Estimates, from a fitted model

Columns: ML-estimated formation enthalpy [eV/atom]; ML-estimated Debye temperature [kelvin]; ML-estimated thermal conductivity [W/(cm K)]; ML-estimated melting point T_m [kelvin]; ML-estimated bulk modulus B [GPa]
NaCe3Br10 | -2.2 160 0.0065 960 25
La9NdC3I18 | -1.6 140 0.0058 1200 24
CuAsH4S0.7O4.8 | -1.0 350 0.015 620 35
EuY2 | -0.05 170 0.045 1300 24
Hf3Sb4 | -0.65 250 0.062 1800 90
Sr2MgBr6 | -2.3 170 0.0071 920 25
PtIn3 (Im-3) | -0.42 210 0.17 930 90
Al4I3 | -0.46 180 0.022 770 20
La8Ti6S9N10 | -2.0 380 0.023 1900 110
Al4W13 | -0.07 420 0.31 2600 280
RuSi2 | -0.50 600 0.17 1800 200
La4Cu12S13 | -1.1 300 0.009 1400 75
Mg3Sc5 | -0.11 370 0.17 1300 53
TiCo4 | -0.22 420 0.23 1500 190
SnZn2 | -0.01 250 0.51 600 57
La3Ni22 | -0.20 360 0.27 1600 140
tungsten trifluoride (WF3) | -2.3 240 0.035 980 30
MgBr2(H2O)6 | -1.2 310 0.016 530 22
BaSb2S6 | -0.70 200 0.012 990 27
NaOsO4 | -1.3 240 0.025 700 27
CaSiS3 | -1.5 330 0.018 1200 42
Na9ScBr4O4 | -2.0 310 0.014 1100 35
ZrSc2 | -0.11 320 0.14 1700 65
Nb2Cu2PbO9 | -1.9 380 0.020 1500 120